{"formula": "SrMnBiF", "sg": "P21, No. 4", "xc": "ML-r²SCAN", "remark": "without LO-TO splitting", "highest Γ-point phonon frequency [1/cm]": 270}
{"formula": "BaCaMgAsP", "sg": "Cmc21, No. 36", "xc": "ML-r2SCAN+rVV10", "remark": "without LO-TO splitting", "highest Γ-point phonon frequency [1/cm]": 318}
{"formula": "Mg3Be21Hg8Se32", "sg": "I-42m, No. 121", "xc": "ML-r2SCAN+rVV10", "remark": "without LO-TO splitting", "highest Γ-point phonon frequency [1/cm]": 584}
{"formula": "RaCu2O2", "sg": "I41/amd, No. 141", "xc": "ML-HSE", "remark": "without LO-TO splitting", "highest Γ-point phonon frequency [1/cm]": 606}